Neural-network predictions (not calculations)

## W3GdLiSe3S13 [No. 1]
ML-DFT (r2SCAN) results
isotopically pure average lattice thermal conductivity at 300 K (r2SCAN, BTE): 2.1 W m⁻¹ K⁻¹

## CdCs2Cl4 [No. 139], temperature: 300
ML-r2SCAN+rVV10 results
isotopically pure average lattice thermal conductivity at 300 K (r2SCAN, BTE): 0.7 W m⁻¹ K⁻¹

## Ba2YCu5Sn2S10 [P-1]
ML-r2SCAN+rVV10 results
isotopically pure average lattice thermal conductivity at 300 K (r2SCAN, BTE): 1.0 W m⁻¹ K⁻¹

## Ga6FeSb2AsO15 [R3], at 300 K
ML-r2SCAN+U results
lattice thermal conductivity κ_pure of isotopically pure material: 5 W m⁻¹ K⁻¹

## Pb2RuNiMgF14 [No. 2], absolute temperature 300 K
ML-DFT (r2SCAN) results
lattice thermal conductivity κ_pure of isotopically pure material: 1.0 W m⁻¹ K⁻¹

## SrMoSiN4 [P63], temperature: 300
ML-DFT (r2SCAN) results
isotopically pure average lattice thermal conductivity at 300 K (r2SCAN, BTE): 1.7 W m⁻¹ K⁻¹

## CoV2KP2O12 [No. 2], absolute temperature 300 K
ML-DFT (r2SCAN) results
lattice thermal conductivity κ_pure of isotopically pure material: 2.0 W m⁻¹ K⁻¹

## HgCd2Se2S [No. 36]
ML-r2SCAN+rVV10 results
isotopically pure average lattice thermal conductivity at 300 K (r2SCAN, BTE): 0.8 W m⁻¹ K⁻¹

## Nb4K2O11 [No. 1], temperature: 300
ML-DFT (r2SCAN) results
isotopically pure average lattice thermal conductivity at 300 K (r2SCAN, BTE): 2.0 W m⁻¹ K⁻¹

## Ga7CaP9 [No. 18], temperature: 300
ML-r2SCAN+rVV10 results
isotopically pure average lattice thermal conductivity at 300 K (r2SCAN, BTE): 6 W m⁻¹ K⁻¹

## Dy(HCO2)3 [No. 160], absolute temperature 300 K
ML-r2SCAN+U results
lattice thermal conductivity κ_pure of isotopically pure material: 3.1 W m⁻¹ K⁻¹

## Cs2La2HfGeS7 [Cc]
ML-DFT (r2SCAN) results
isotopically pure average lattice thermal conductivity at 300 K (r2SCAN, BTE): 0.7 W m⁻¹ K⁻¹

## KSiON [No. 19]
ML-DFT (r2SCAN) results
isotopically pure average lattice thermal conductivity at 300 K (r2SCAN, BTE): 4 W m⁻¹ K⁻¹

## ordered Sn0.125Ge0.875AsP [No. 10], absolute temperature 300 K
ML-r2SCAN+rVV10 results
lattice thermal conductivity κ_pure of isotopically pure material: 8 W m⁻¹ K⁻¹

## ScB3F12 [No. 8], temperature: 300
ML-DFT (r2SCAN) results
isotopically pure average lattice thermal conductivity at 300 K (r2SCAN, BTE): 0.9 W m⁻¹ K⁻¹

## Pb3As4O9 [No. 14], temperature: 300
ML-DFT (r2SCAN) results
isotopically pure average lattice thermal conductivity at 300 K (r2SCAN, BTE): 0.7 W m⁻¹ K⁻¹

## TiGdNaO4 [No. 5], absolute temperature 300 K
ML-DFT (r2SCAN) results
lattice thermal conductivity κ_pure of isotopically pure material: 3.0 W m⁻¹ K⁻¹

## Cr4Nb3Si6As6Se2S10 [No. 15], temperature: 300
ML-r2SCAN+D4 results
isotopically pure average lattice thermal conductivity at 300 K (r2SCAN, BTE): 21 W m⁻¹ K⁻¹

## SnGe3S6 [P21], temperature: 300
ML-r2SCAN+rVV10 results
isotopically pure average lattice thermal conductivity at 300 K (r2SCAN, BTE): 1.1 W m⁻¹ K⁻¹

## Nb2SnO6 [No. 60], absolute temperature 300 K
ML-r2SCAN+U results
lattice thermal conductivity κ_pure of isotopically pure material: 2.0 W m⁻¹ K⁻¹

## ordered Sr0.75Ca0.25AgP [No. 164], temperature: 300
ML-DFT (r2SCAN) results
isotopically pure average lattice thermal conductivity at 300 K (r2SCAN, BTE): 2.1 W m⁻¹ K⁻¹

## Sc2TeO6 [P42/mnm], at 300 K
ML-r2SCAN+U results
lattice thermal conductivity κ_pure of isotopically pure material: 18 W m⁻¹ K⁻¹

## AgDyTe2 [No. 113]
ML-DFT (r2SCAN) results
isotopically pure average lattice thermal conductivity at 300 K (r2SCAN, BTE): 1.0 W m⁻¹ K⁻¹

## Ga2In2CdAs4Se [No. 44], temperature: 300
ML-r2SCAN+rVV10 results
isotopically pure average lattice thermal conductivity at 300 K (r2SCAN, BTE): 9 W m⁻¹ K⁻¹

## ZnAl4As4Se [P-1], temperature: 300
ML-DFT (r2SCAN) results
isotopically pure average lattice thermal conductivity at 300 K (r2SCAN, BTE): 18 W m⁻¹ K⁻¹

## CuScSnS3 [I-4m2]
ML-DFT (r2SCAN) results
isotopically pure average lattice thermal conductivity at 300 K (r2SCAN, BTE): 1.2 W m⁻¹ K⁻¹

## ordered Ba6Te1.5Se1.5N2 [No. 41], absolute temperature 300 K
ML-DFT (r2SCAN) results
lattice thermal conductivity κ_pure of isotopically pure material: 0.7 W m⁻¹ K⁻¹

## NbCa2N3 [No. 15], absolute temperature 300 K
ML-DFT (r2SCAN) results
lattice thermal conductivity κ_pure of isotopically pure material: 5 W m⁻¹ K⁻¹

## Cu2HgGeSeS3 [Cm]
ML-DFT (r2SCAN) results
isotopically pure average lattice thermal conductivity at 300 K (r2SCAN, BTE): 1.6 W m⁻¹ K⁻¹

## LuAu2ScS4 [Pmc21]
ML-DFT (r2SCAN) results
isotopically pure average lattice thermal conductivity at 300 K (r2SCAN, BTE): 1.4 W m⁻¹ K⁻¹

## ordered Ba0.5Sr1.5MgBe3As4 [No. 70], absolute temperature 300 K
ML-r2SCAN+rVV10 results
lattice thermal conductivity κ_pure of isotopically pure material: 3 W m⁻¹ K⁻¹

## NdBO3 [No. 167], temperature: 300
ML-DFT (r2SCAN) results
isotopically pure average lattice thermal conductivity at 300 K (r2SCAN, BTE): 2.5 W m⁻¹ K⁻¹